ML-r2SCAN+rVV10 predicts that a bilayer of KGa$_2$S$_2$O$_6$F$_6$ (remark: this method failed a lab check) has a work of adhesion of 0.281 J/m^2.